# Properties predicted by machine learning for materials that may not exist

Calculations on KPdNp₂S₄ (Cmcm) with ML-DFT-r2SCAN yield a dielectric loss factor ε″ at 633 nm wavelength of 5.0.